# Machine-learning estimates

Task: estimate the ML-r2SCAN+rVV10 result for the interface between Nb (110) and Mn5Si3-structured Ti5Si3 (10−10) (remark: this method failed a lab check).
Answer: interfacial work of separation 4.26 J/m^2

Q: What does ML-r2SCAN+rVV10 give for Ir(111) on Si-ended Ti3SiC2(0001) (312 MAX structure) (remark: this method failed a lab check)?
A: The interfacial work of separation is 4.67 J/m^2.